Estimated by a model fitted to DFT

2H-WSe$_{2}$, defect pair of a Re dopant on a W site and the Co interstitial
functional: ML-estimated HSE06
binding energy (positive if they attract) (Re_W(0) + Co_i(0) → Re_W–Co_i(0)): 0.5 eV

wurtzite GaN (space group P6$_{3}$mc, No. 186), defect pair of an Al dopant on a Ga site and a Te dopant on a N site
functional: ML-HSE06
binding energy (positive if they attract) (between neutral defects): 0.04 eV

cubic diamond (C), defect pair of substitutional Ga and substitutional O
functional: ML-HSE06
binding energy (positive if they attract) (Ga_C(0) + O_C(+1) → Ga_C–O_C(+1)): 4.54 eV

fluorite CeO$_{2}$, defect pair of the Cu interstitial and the vanadium interstitial
functional: ML-predicted HSE06
binding energy (positive if they attract) (Cu_i(+1) + vanadium_i(+1) → Cu_i–vanadium_i(+2)): 0.53 eV

anatase TiO$_{2}$ (space group I4$_{1}$/amd, No. 141), defect pair of an As dopant on an O site and a vacant Ti site
functional: ML-HSE06
binding energy (positive if they attract) (As_O(+5) + v_Ti(-2) → As_O–v_Ti(+3)): 5.71 eV

hexagonal La$_{2}$O$_{3}$ (space group P$\bar{3}$m1, No. 164), defect pair of a C dopant on a La site and a C dopant on a La site
functional: ML-predicted HSE06
binding energy (positive if they attract) (C_La(+2) + C_La(+3) → C_La–C_La(+5)): 0.92 eV

cubic Y$_{2}$O$_{3}$ (space group Ia$\bar{3}$, No. 206), defect pair of a C dopant on an O site and a Sn dopant on an Y site
functional: ML-predicted HSE06
binding energy (positive if they attract) (C_O(+6) + Sn_Y(+1) → C_O–Sn_Y(+7)): -1.42 eV

zinc blende SiGe, defect pair of a P dopant on a Ge site and a Sn dopant on a Si site, ordered alloy
functional: ML-predicted HSE06
binding energy (positive if they attract) (Fermi level at mid-gap): 0.19 eV

zinc-blende GaP (space group F-43m), Se on P's site next to interstitial vanadium (V, which isn't a vacancy)
functional: estimated HSE06
binding energy (positive if they attract) (Se_P(+1) + vanadium_i(0) → Se_P–vanadium_i(+1)): 0.18 eV

wurtzite AlN, defect pair of a Ti dopant on an Al site and the C interstitial
functional: estimated HSE06
binding energy (positive if they attract) (Ti_Al(+1) + C_i(0) → Ti_Al–C_i(+1)): 0.9 eV

indium gallium zinc oxide (InGaZnO$_{4}$) (space group P2/m, No. 10), defect pair of a Hf dopant on an In site and a W dopant on a Ga site, ordered alloy
functional: ML-HSE06
binding energy (positive if they attract) (Hf_In(+1) + W_Ga(+2) → Hf_In–W_Ga(+3)): -0.4 eV

beta-Ga$_{2}$O$_{3}$ (space group C2/m, No. 12), defect pair of a Li dopant on a Ga site and a Ta dopant on a Ga site
functional: surrogate HSE06
binding energy (positive if they attract) (Fermi level at the conduction band's bottom): 0.83 eV